Surrogate-model predictions

crystal & symmetry & system & theory & remark & transition level above valence band (+3/+2) [eV] \\
\hline
monoclinic HfO2 & P21/c & N occupying one O site adjacent to Lu occupying one Hf site & ML-estimated HSE06 & shallow levels aren't counted & 1.52 \\